ML estimates for materials that may not exist (not calculations).

| compound | space group | system | functional | result |
|---|---|---|---|---|
| Sc2Rh3PdP4 | P-4m2 | - | ML-r2SCAN | average volume per atom 15.3 Å3/atom |
| Hf2Ru3Cu | R-3m | - | ML-r2SCAN | net magnetization 0.085 μB/atom |
| SnCr2SeS3 | Cm | evaluated at temperature T = 300 K | ML-r2SCAN | median MFP of heat-carrying phonons 13.7 nm |
| RhSbS4 | C2/m | - | ML-r2SCAN with spin–orbit coupling | α (VB spin splitting) 0.0000 eV Å |
| Ba2SiN | Cmcm | - | ML-r2SCAN | interband ε2 at 0.75 eV 4.99 |
| SrLa2Ta2Zn6MoN12 | P1 | - | ML-r2SCAN | IR intensity of the most intense mode 3500 km/mol |
| K2Ni3As2O8(OH)2 | C2/m | evaluated at temperature T = 300 K | ML-r2SCAN+U | anharmonic linewidth/frequency (heat-capacity-weighted, %) 3.43 |
| Ce2HfMg3N6 | P6_3/mmc | - | ML-r2SCAN | hole-polaron mass m_pol 1.57 m0 |
| Sc3AgIn2 | P4/mmm | - | ML-r2SCAN | hyperbolic bandwidth 0.000 eV |
| Sr2IrSi | R3m | - | ML-r2SCAN+rVV10 | E_coh (SOC) 4.47 eV atom⁻¹ |
| Ca2AlTaO6 | I4/m | - | ML-r2SCAN | density 5.74 g cm⁻³ |
| BaPtS6 | P-1 | - | ML-r2SCAN+rVV10 shifted to the HSE06 gap | long-wavelength refractive index 2.51 |
| ScZrNi2 | Fm-3m | - | ML-r2SCAN | density 6.58 g cm⁻³ |
| RbLi6NpO6 | R-3m | - | ML-r2SCAN | elastic tensor component C33 181 GPa |
| InGaSb (12.5% In)/In0.25Al0.75As0.375Sb0.625 heterostructure on AlAs0.25Sb0.75(001) | - | - | ML-HSE06 with spin–orbit coupling | estimated Eg(In0.25Al0.75As0.375Sb0.625) 1.47 eV |
| CaMgIn2 | P1 | - | ML-r2SCAN | resistivity × MFP along the best axis 20.8 ×10⁻¹⁶ Ω m² |